Surrogate-model predictions for real and hypothetical materials (not first-principles results)

ML-r²SCAN predicts that BaSrLi2Al2F12 (P-31c, trigonal) (remark: without LO-TO splitting) has a highest zone-center phonon of 678 cm⁻¹.
ML-HSE06 predicts that the point defect H_i in yttrium cyanamide (C2/m, monoclinic) (remark: further charges may be stable) has a transition level above valence band (+1/0) of 2.4 eV.
ML-r²SCAN predicts that HfTiGe3C6 (P2/m, monoclinic) has a predicted band gap of 0.0 eV.
ML-r2SCAN+rVV10 gives Li2YPuS4 (R3, rhombohedral) a formation energy of -2.0 eV per atom.
ML-HSE06 predicts that the point defect Cl_O in ordered Mg0.25Cd0.75O (P-43m, cubic) (remark: further charges may be stable) has a transition level above valence band (+1/0) of 1.8 eV.
ML-r2SCAN+rVV10 predicts that Ag2ZnGeTe2S2 (C2) has a mean lattice thermal conductivity with one isotope of each element at 300 K by the Boltzmann equation in r2SCAN of 0.7 W/(m K).
an ML model of a learned potential predicts that SiMgON glass (29.6 at.% Si, 7 at.% Mg, 57.7 at.% O and 5.7 at.% N) has a density of 2.4 g/cm³.
ML-r²SCAN gives the (0 0 1) surface of TiMn3RuP4 (P-1, triclinic) a surface energy of 1.3 J/m².
ML-r²SCAN predicts that La2Au3MgAl4 (P-4m2, tetragonal) has a bulk modulus of 90 GPa.
ML-r2SCAN+rVV10 predicts that a CuPN2(110) [I-42d]/PbTiO3(100) [P4mm] stack (remark: this method failed a lab check) has a work of separation of 1.7 J/m².
ML-r2SCAN with HSE06's shift predicts that S-B-Ge-Ag glass (28 at.% B, 24 at.% Ge and 18 at.% Ag, balance S) (remark: a learned potential made the glass; this method failed a lab check) has a predicted Tauc gap of 1.0 eV.
ML-r2SCAN+rVV10 predicts that C13H23BN2 (P2_1, monoclinic) has a bulk modulus of 10 GPa.
ML-HSE06 gives a-Si0.85La0.13Y0.02O1.93 (remark: a learned potential made the glass) a predicted gap with tail states of 5.9 eV.
ML-r²SCAN predicts that FeAg14Pd2Pt7 (I-4) has a mean linear thermal expansion at 300 K of 14 ppm/K.
ML-r2SCAN+rVV10 gives Ge10SBr3ClOF10 (P2_1/m, monoclinic) an electron effective mass of 1.3 electron masses.
ML-HSE06 with spin–orbit coupling gives the In0.5Ga0.5Sb–In0.5Al0.4375Ga0.0625As heterointerface, coherently strained to (001)-oriented In0.3125Ga0.6875Sb (remark: this method failed a lab check) an electron barrier from the first layer into the second of -0.3 eV.
ML-r²SCAN gives TaWB (Immm, orthorhombic) a plasma frequency of 4.5 eV.
ML-r2SCAN+rVV10 with HSE06 band edges gives the CuAu(101)/BaSO4(001) interface an electron barrier of 4.5 eV.
ML-r²SCAN predicts that the (1 0 0) surface of titanium disilicide (Cmcm, orthorhombic) has a work function of 4.4 eV.
ML-r2SCAN+U gives Sr2Zn3Cr2Co4O16 (I4_1/acd, tetragonal) a hole mass of 8 m_e.
ML-r²SCAN gives the (0001) surface of Rb3Lu2Cl6F3 (P-3m1, trigonal) an ionization energy of 7.1 eV.
an ML model of a learned potential gives S-Te-Si-Se glass (34 at.% Te, 13 at.% Si and 13 at.% Se, balance S) a density of 3.7 g/cm³.
ML-r2SCAN+U predicts that MnIn3O6 (R-3) has an electron effective mass of 0.4 electron masses.
ML-r2SCAN+rVV10 predicts that In-Ge-Se-Si glass (36 at.% Ge, 9 at.% Se and 5 at.% Si, balance In) (remark: a learned potential made the glass) has a formation energy of 0.0 eV/atom.
ML-r2SCAN+rVV10 predicts that Se-Ge-Sb glass (12 at.% Ge and 4 at.% Sb, balance Se) (remark: a learned potential made the glass) has a density of 4.3 g/cm³.
ML-PBEsol gives the (10-10) surface of ZrVZn4 (P6_3mc, hexagonal) a work function of 4.2 eV.
ML-r2SCAN+rVV10 predicts that HfS2 monolayer/Bi(01-12) has a unrelaxed work of separation of 0.3 J/m².
ML-r²SCAN gives dizinc stannate (P4_2/mbc, tetragonal) a static dielectric constant of 11.
ML-r²SCAN gives Cr4GaNi8GePd8 (Amm2, orthorhombic) a predicted band gap of 0.0 eV.
ML-r2SCAN+rVV10 with HSE06 band edges gives Pnma SrRuO3(010) on P63/mmc Na3As(0001) (remark: this method failed a lab check) an electron barrier of 0.2 eV.
ML-r2SCAN, averaged at 300 K, over all directions gives ordered In0.5Ga1.5O3 (Pna2_1, orthorhombic) a mean hole mass of 9 mₑ.
ML-r²SCAN predicts that Ca3Mg3InAsN4 (R-3c, rhombohedral) has an electron effective mass of 0.24 electron masses.